{"compound": "glassy Si/Zn-doped Al2O3 (9 cation % Si and 5 cation % Zn)", "method": "ML-r²SCAN+rVV10", "remark": "a learned potential made the glass", "density [g/cm³]": 3.20}